Throughout this document, values are a machine-learned model's estimates of what the named functional would produce, not calculations or measurements. Some random noise has been added.

Next is a layer of Ru(0001) on a substrate of LiF(001) (rock salt structure) with 1.3e15 atoms/cm² of F sandwiched between them (remark: this method failed a lab check: a work of adhesion's change between two substrates), where ML-predicted r2SCAN+rVV10 puts the relaxed separation work (lower of the values for leaving the impurity on the film or on the substrate) at about 0.28 J/m2.
Method: ML-predicted r2SCAN; property: film-substrate work of separation (including relaxation, with the impurity remaining on the surface where it is more stable); structure: the Pt(001)/berlinite-type GaPO4(01-12) stack with 1.3e15 atoms/cm² of H between the layers (remark: not checked against measurements); value: 0.3 J/m².
As for B-ended HfB2(0001) (aluminium diboride structure) coated with Sb(0001), with Al at an areal density of 12.7 nm^-2 at the boundary (remark: this method has passed no lab check, and failed one on pairs that react), the relaxed film-substrate work of separation with ML-predicted r2SCAN+rVV10 comes out at 1.5 J/m².
Going by ML-predicted r2SCAN, the impurity-modified work of separation for Cr(110) deposited over H at a coverage of 0.42 ML on Y2O3(110) (bixbyite structure) (remark: not checked against measurements) should be about 1.0 J/m².
If you need the interfacial work of separation (both surfaces relaxed, impurity retained by the one that binds it more strongly) for the Na(110)/B-ended MoB2(0001) (rhombohedral MoB2 structure) boundary decorated with S impurities at 5.7e14 cm⁻² (remark: this method has passed no lab check, and failed one on pairs that react), ML-predicted r2SCAN+rVV10 gives 1.2 J/m².
For AgMg(110) on TiSi-ended Ti5Si3(10-11) (Mn5Si3 structure) with 9.8 atoms/nm² of O trapped beneath the film (remark: this method has passed no lab check, and failed one on pairs that react), the work of separation (relaxed, with the impurity staying on whichever surface gives the lower energy) at the ML-predicted r2SCAN+rVV10 level of theory is about 1.84 J/m2.
The entry for Nb(110) on tugarinovite-type MoO2(010) with C at a coverage of 0.20 ML where the two meet (remark: this method has passed no lab check, and failed one on pairs that react) records the ML-predicted r2SCAN+rVV10 relaxed separation work (lower of the values for leaving the impurity on the film or on the substrate) as 3.0 J/m².
Our ML-predicted r2SCAN estimate of the relaxed separation energy per unit area for Sn(100)/4H-type SiC(11-20) with an amount of N equivalent to 1/3 ML between film and substrate (remark: not checked against measurements) is 1.5 J/m².
The short answer is that the ML-predicted r2SCAN relaxed separation work for the Pd(001)/rutile-type RuO2(110) junction incorporating 7.1e14 B atoms per square centimetre (remark: not checked against measurements) is about 2.0 J/m2.
Q: What is the ML-predicted r2SCAN work of separation (relaxed separated slabs minus the joined interface, per unit area, with the impurity on its preferred side) for an interface holding B at an areal density of 8.1 nm^-2 between Rh(111) and monoclinic tungsten trioxide-type WO3(010) (remark: not checked against measurements)? A: about 1.25 J/m².
Property: relaxed separation energy per unit area; system: Ta(110) deposited over C at a dose of 1.1e15 cm^-2 on Ti-ended Ti5Si3(0001) (Mn5Si3 structure) (remark: this method has passed no lab check, and failed one on pairs that react); ML-predicted r2SCAN+rVV10 value: 4.2 J/m2.
The relaxed separation energy per unit area that ML-predicted r2SCAN+rVV10 assigns to an interface holding Cl at a coverage of 0.40 ML between Sn(100) and B-ended aluminium diboride-type HfB2(0001) (remark: this method has passed no lab check, and failed one on pairs that react) is about 1.2 J/m2.
For the Al3Sc(111)/ZrC(001) (rock salt structure) junction incorporating 12.8 F atoms per square nanometre (remark: this method has passed no lab check, and failed one on pairs that react), the impurity-modified work of separation expected from ML-predicted r2SCAN+rVV10 is about 1.1 J/m2.
In ML-predicted r2SCAN, the work of separation associated with an interface holding an amount of Si equivalent to 0.85 ML between Cd(0001) and B-ended CuAl2-type Ta2B(001) (remark: not checked against measurements) is about 0.7 J/m².
Note that the ML-predicted r2SCAN work of adhesion (energy per area to part the interface into relaxed surfaces, leaving the impurity where the energy is lower) for the Rh(111)/Sr2TiO4(001) (K2NiF4 structure) boundary decorated with 6.7 atoms/nm² of B (remark: not checked against measurements) is 2.6 J/m².
